Compound  Space group  Method  Resistivity times mean free path [×10⁻¹⁶ Ω m²]
Ta7CuSb16  P-6  ML-r2SCAN meta-GGA  39.3
CuBiTe4  P2/m  ML-r2SCAN+rVV10  23.2
Ti₆AuZn  #225  ML-r2SCAN meta-GGA  19.9
YPtC  #11  ML-r2SCAN+rVV10  16.8
NiCu₂Ir₃  #11  ML-r2SCAN meta-GGA  10.2
Cr₄Ag₃Au₂  #12  ML-r2SCAN meta-GGA  22.1
Mn2SnSbTe4  P2/m  ML-r2SCAN+rVV10  73
Zr₂Pd₂Mn  #127  ML-r2SCAN meta-GGA  16.7
YAg₃  #59  ML-r2SCAN meta-GGA  15.9
Zr₃NbAs  #200  ML-r2SCAN meta-GGA  17.3
Ti6MnIn2  P4/mmm  ML-r2SCAN meta-GGA  24.8
Y₅Ir₂Bi  #44  ML-r2SCAN meta-GGA  34.9
Mg₂CoGe₂  #12  ML-r2SCAN meta-GGA  22.0
Sr10Ca3Y6Cd2Bi9  Fdd2  ML-r2SCAN meta-GGA  88
Mg₅PdAu₃  #193  ML-r2SCAN meta-GGA  13.5
La8Ge5As  I-4  ML-r2SCAN meta-GGA  44.1
KPtO₃  #227  ML-r2SCAN meta-GGA  56.4
AgMg₂Zr₂  #166  ML-r2SCAN meta-GGA  17.4
NbPt₄Ru  #216  ML-r2SCAN meta-GGA  12.6
YScCu₂Cr₂  #156  ML-r2SCAN meta-GGA  27.6
TiW3Fe8  P3m1  ML-r2SCAN meta-GGA  17.9
Ca2Pt5Si3  Ibam  ML-r2SCAN meta-GGA  22.8
Ca₂As₂Sc₁₅  #166  ML-r2SCAN meta-GGA  46.6
ScHf₂Si  #139  ML-r2SCAN meta-GGA  17.8